All results below come from a machine-learned surrogate that estimates what the named method would give; none is a calculation or measurement. Some random noise has been added.

For a Si vacancy complexed with a Sr-for-Ge substitution (V_Si–Sr_Ge) in zinc-blende Si0.5Ge0.5 (ordered alloy), the ML-estimated DFT-HSE06 binding energy (positive if they attract) (between neutral defects) is 2.80 eV.
For the relaxed separation work of CuAu(101)/Nb2C(01-11) with 0.12 ML of boron between film and substrate (remark: not checked against measurements), ML-estimated DFT-r2SCAN yields 2.75 J m⁻².
The impurity-modified work of separation for the NiAl(110)/V2C(111) interface with an amount of chlorine equivalent to 0.82 ML (remark: this method has passed no lab check, and failed one on pairs that react), according to ML-estimated r2SCAN+rVV10, is about 2.0 J m⁻².
Our ML-estimated DFT-HSE06 estimate of the pairing energy (positive if bound) for neutral defects for a defect pair of F incorporated on the O sublattice and Sc incorporated on the Sn sublattice in tetragonal tin monoxide is about 0.5 eV.
Note on scandium in an interstitial position neighboring a nitrogen atom occupying a tellurium lattice site (Scᵢ–N_Te) in cubic zinc telluride: association energy for neutral defects (energy cost of separating the pair) with ML-estimated DFT-HSE06 is 2.54 eV.
Using ML-estimated DFT-r2SCAN, we find that the relaxed work of separation (cost per unit area of detaching the film, with the impurity on the more favourable face) for the interface between Ag(111) and Mo-terminated Mo3Si(001) containing oxygen at 13.3 atoms per nm² (remark: not checked against measurements) is 0.4 J m⁻².
Within ML-estimated DFT-r2SCAN, the relaxed adhesion energy (work per area to split the interface, minimized over which surface keeps the impurity) for CuZn(110)/CoSi(110) with an amount of hydrogen equivalent to 1/4 ML between film and substrate (remark: not checked against measurements) comes to about 1.81 J m⁻².
Here the cumulative binding energy for the dopant-decorated vacancy GaP3V in diamond cubic silicon (Fd-3m) (remark: all defects neutral) is given by ML-estimated DFT-HSE06 as 6.7 eV.
In the case of arsenic substituting for S and one fluorine atom adsorbed on the sheet side by side in monolayer WS2 (remark: all defects neutral), the binding energy from ML-estimated DFT-HSE06 is 1.9 eV.
The ML-estimated DFT-HSE06 binding energy (positive if they attract) (between neutral defects) for a complex of a substitutional hafnium impurity and a substitutional manganese impurity (Hf_Ge–Mn_Ge) in diamond-cubic Ge (Fd-3m) is about 1.4 eV.
The ML-estimated DFT-r2SCAN result for the segregation energy per dopant atom of a single arsenic atom replacing Si at the junction of GdSi2 (ThSi2 type) and Si(110) (remark: an idealized interface) is -1.49 eV.
ML-estimated r2SCAN+rVV10 | Bi(0001) bonded to WO3(001) with 9.2e14 atoms/cm² of sulfur in between (remark: this method failed a lab check: a work of adhesion's change between two substrates) | relaxed separation energy per unit area | 0.3 J m⁻²
For the In(101)/β-gallia-structured Al2O3(100) interface after the addition of 6.9 atoms of oxygen per square nanometre (remark: not checked against measurements), the ML-estimated DFT-r2SCAN relaxed work of separation (impurity left on the energetically preferred surface) is 0.58 J m⁻².
When the nearest-neighbour configuration of the platinum adatom and palladium on the Mo sublattice in monolayer MoS2 is treated with ML-estimated DFT-HSE06, the complex binding energy (sum of the two neutral formation energies minus that of the neutral pair) is about 2.7 eV.
With ML-estimated DFT-HSE06, the binding energy (positive if they attract) (between neutral defects) for a vacancy of Si next to La on Ge's site in zinc-blende SiGe (F-43m, an ordered alloy) is about 3.4 eV.
Based on ML-estimated DFT-HSE06, the E_bind for neutral pair from neutral constituents (positive = bound) for the manganese-lithium pair (Mn(Ge)–Li(i)) in zinc blende SiGe (F-43m, #216, modeled as an ordered alloy) is estimated at 1.9 eV.
In this work, the E_bind (neutral defects, isolated defects minus complex) for the Ti–Br complex (Ti_i–Br_N) in wurtzite aluminium nitride at the ML-estimated DFT-HSE06 level is about -1.3 eV.
The ML-estimated DFT-HSE06 prediction for the binding energy (positive if they attract) (between neutral defects) of a substitutional Bi impurity at the Al site complexed with a substitutional Hf impurity at the Al site in alpha-Al$_{2}$O$_{3}$ is about 1.5 eV.
